{"formula": "Mg3Ga2S6", "sg": "R3", "xc": "ML-DFT (r2SCAN)", "shear modulus μ [GPa]": 19.9}
{"formula": "Mn₃Sn₄Ag₃KSi₃As₁₂", "sg": "R3", "xc": "ML-r2SCAN+rVV10", "shear modulus μ [GPa]": 23.9}